Properties predicted by machine learning (not calculations)

| formula | space group | theory | result |
|---|---|---|---|
| ordered BeSi₀.₅Ge₀.₅P₂ | #11 | ML-DFT (r2SCAN) | r2SCAN electronic dielectric constant 10 |
| Cd₆(OH)S₅F | #11 | ML-DFT (r2SCAN) | r2SCAN electronic dielectric constant 5.1 |
| LiNiF₆ | #2 | ML-hybrid DFT (HSE06) | optical dielectric constant 3.0 |
| AgAlSnTe4 | I-4 | ML-hybrid DFT (HSE06) | optical dielectric constant 9 |
| Zr2FePdAs2 | I-42d | ML-DFT (r2SCAN) | optical dielectric constant 19 |
| CrTiCdO₆ | #102 | ML-hybrid DFT (HSE06) | optical dielectric constant 7.5 |
| Mg7Y22O40 | Cm | ML-DFT (r2SCAN) | r2SCAN electronic dielectric constant 3.6 |
| Rb₆CaO₄ | #186 | ML-DFT (r2SCAN) | optical dielectric constant 3.2 |